These calculated values have been blurred a little, so none is exact

monoclinic HfO2, W substituting for Hf with substitutional La on the Hf site as its nearest neighbour by approximate HSE06 → (0/-1) level measured from the valence band maximum 3.95 eV